Approximate values from a learned model for real and hypothetical materials (not simulated directly).

| formula | space group | method | luminous transmittance T_lum for a 10 nm thin film [%] |
|---|---|---|---|
| calcium indium copper antimonide (CaInCuSb) | C2/m | ML-r2SCAN | 21.5 |
| La2MgSn5 | I4/mmm | ML-r2SCAN | 21.9 |
| thallium lithium zinc phosphide (TlLi5ZnP2) | P4/mmm | ML-r2SCAN | 49.6 |
| zirconium zinc platinum arsenide (Zr2ZnPt3As4) | P-4m2 | ML-r2SCAN | 21.4 |
| Al14Zn21Cu5 intermetallic | P6_322 | ML-r2SCAN | 10.4 |
| CaIn4Ga2 intermetallic | Cmmm | ML-r2SCAN | 14.3 |
| Mn17Ru12 intermetallic | C2/c | ML-r2SCAN | 13.6 |
| ZnIn2Ga3 intermetallic | Cm | ML-r2SCAN | 9.5 |
| LaTi2IrRh intermetallic | P-3 | ML-r2SCAN | 24.5 |
| Ba3Zr2In4 intermetallic | C2/m | ML-r2SCAN | 28.8 |
| Al7Ga14Sb15 | P-4m2 | ML-r2SCAN | 23.5 |
| NiBa4GeSi2 | C2/m | ML-r2SCAN | 36.5 |
| barium silver indium carbide (BaAgInC2) | I-4m2 | ML-r2SCAN | 46.4 |
| Zr3AlC | P63/mcm | ML-r2SCAN | 26.4 |
| V2MoAl intermetallic | P4/mmm | ML-r2SCAN | 13.9 |
| Au8In3Nb2MgTm3 | C2/m | ML-r2SCAN | 24.3 |